Surrogate-model predictions

## trigonal La<sub>2</sub>O<sub>2</sub>Se(01-11) covered by tetragonal NbPd<sub>3</sub>(001)
ML-estimated r2SCAN+rVV10 results
remark: this method failed a lab check: work of separation
work of separation: 2.08 J/m2

## α-Ga(001) covered by cubic TmAu(111)
ML-estimated r2SCAN+rVV10 results
work of separation: 2.29 J/m2

## 1:2 ordered perovskite Ba<sub>3</sub>MgNb<sub>2</sub>O<sub>9</sub>(10-12) covered by cubic CoGa(110)
ML-estimated r2SCAN+rVV10 results
remark: this method failed a lab check: work of separation
work of separation: 1.15 J/m2

## Cmcm YGe(010) on Fm-3m Co(110)
ML-estimated r2SCAN+rVV10 results
work of separation: 2.96 J/m2

## SiC(100) (F-43m) covered by tetragonal CuAl<sub>2</sub>(211)
ML-estimated r2SCAN+rVV10 results
remark: this method failed a lab check: work of separation
work of separation: 4.18 J/m2

## cubic GaSb(110) covered by chalcopyrite MgGeAs<sub>2</sub>(100)
ML-estimated r2SCAN+rVV10 results
work of separation: 0.7 J/m2

## film of Cu(001) on In<sub>2</sub>O<sub>3</sub>(11−20) (corundum type)
ML-estimated r2SCAN+rVV10 results
remark: this method failed a lab check: a work of adhesion's change between two substrates
work of separation: 1.68 J/m2

## tetragonal HgCdTe<sub>2</sub>(112) [zincblende (110)] covered by CsCl-type YbPd(110)
ML-estimated r2SCAN+rVV10 results
remark: this method failed a lab check: work of separation
work of separation: 1.74 J/m2

## cubic InP(100) covered by orthorhombic SiSe<sub>2</sub>(110)
ML-estimated r2SCAN+rVV10 results
work of separation: 0.35 J/m2

## tetragonal CuInSe<sub>2</sub>(101) covered by fcc Au(110)
ML-estimated r2SCAN+rVV10 results
remark: this method failed a lab check: work of separation
work of separation: 1.2 J/m2

## Ce(111) on SrMoO4(001) (scheelite structure)
ML-estimated r2SCAN+rVV10 results
remark: this method failed a lab check: a work of adhesion's change between two substrates
work of separation: 1.53 J/m2

## Cmce BaSiN2(010) on Ia-3 Pr2O3(110)
ML-estimated r2SCAN+rVV10 results
work of separation: 0.84 J/m2

## rhombohedral BaTiF<sub>6</sub>(10-10) covered by pyrochlore Bi<sub>2</sub>Ir<sub>2</sub>O<sub>7</sub>(100)
ML-estimated r2SCAN+rVV10 results
remark: this method failed a lab check: work of separation
work of separation: 0.47 J/m2

## cubic SrO(100) covered by hexagonal La(0001)
ML-estimated r2SCAN+rVV10 results
remark: this method failed a lab check: work of separation
work of separation: 0.9 J/m2

## rhombohedral MgAl<sub>2</sub>Se<sub>4</sub>(0001) covered by fcc Cu(100)
ML-estimated r2SCAN+rVV10 results
remark: this method failed a lab check: work of separation
work of separation: 0.56 J/m2

## cubic Rb<sub>2</sub>Se(110) covered by perovskite CaSnO<sub>3</sub>(100)
ML-estimated r2SCAN+rVV10 results
work of separation: 0.91 J/m2

## Pm-3m TbHg(100) on P4132 Ta3Al2C(100)
ML-estimated r2SCAN+rVV10 results
work of separation: 3.55 J/m2

## film of Cu(111) on B-type pentoxide-type Ta<sub>2</sub>O<sub>5</sub>(111)
ML-estimated r2SCAN+rVV10 results
remark: this method failed a lab check: a work of adhesion's change between two substrates
work of separation: 0.93 J/m2

## tetragonal ZnF<sub>2</sub>(110) covered by hexagonal HfB<sub>2</sub>(10-11)
ML-estimated r2SCAN+rVV10 results
remark: this method failed a lab check: work of separation
work of separation: 1.43 J/m2

## hexagonal WSe<sub>2</sub>(0001) covered by delafossite PtCoO<sub>2</sub>(0001)
ML-estimated r2SCAN+rVV10 results
remark: this method failed a lab check: work of separation
work of separation: 2.17 J/m2

## Fm-3m Co2MnGe(100) on P4/mmm TiAl(110)
ML-estimated r2SCAN+rVV10 results
work of separation: 5.33 J/m2

## orthorhombic BaI<sub>2</sub>(001) covered by MoSi2-type TaNi<sub>2</sub>(112)
ML-estimated r2SCAN+rVV10 results
remark: this method failed a lab check: work of separation
work of separation: 0.89 J/m2

## trigonal PtS<sub>2</sub>(0001) covered by rhombohedral BaGeF<sub>6</sub>(11-20)
ML-estimated r2SCAN+rVV10 results
work of separation: 0.21 J/m2

## rhombohedral CuInO<sub>2</sub>(01-12) covered by hexagonal AlN(10-10)
ML-estimated r2SCAN+rVV10 results
work of separation: 1.7 J/m2

## cubic Y<sub>2</sub>O<sub>3</sub>(110) covered by orthorhombic GdAlO<sub>3</sub>(001)
ML-estimated r2SCAN+rVV10 results
work of separation: 2.04 J/m2

## C15 YPt<sub>2</sub>(111) covered by tetragonal TiAl<sub>3</sub>(101)
ML-estimated r2SCAN+rVV10 results
work of separation: 3.84 J/m2

## rhombohedral MgTiO<sub>3</sub>(0001) covered by rhombohedral Ti<sub>5</sub>Al<sub>2</sub>C<sub>3</sub>(0001)
ML-estimated r2SCAN+rVV10 results
remark: this method failed a lab check: work of separation
work of separation: 3.48 J/m2

## Pnma LaYO3(001) on F-43m TiPtGe(110)
ML-estimated r2SCAN+rVV10 results
work of separation: 2.56 J/m2

## tetragonal ZnSiAs<sub>2</sub>(101) covered by orthorhombic ZrGeTe<sub>4</sub>(010)
ML-estimated r2SCAN+rVV10 results
work of separation: 0.2 J/m2

## hexagonal Mg(10-10) covered by cubic CoSi<sub>2</sub>(110)
ML-estimated r2SCAN+rVV10 results
work of separation: 2.43 J/m2

## hexagonal AlB<sub>2</sub>(0001) covered by rock-salt InTe(111)
ML-estimated r2SCAN+rVV10 results
work of separation: 1.19 J/m2

## film of Pd(001) on ZrO<sub>2</sub>(210) (polar orthorhombic hafnia type)
ML-estimated r2SCAN+rVV10 results
remark: this method failed a lab check: a work of adhesion's change between two substrates
work of separation: 1.41 J/m2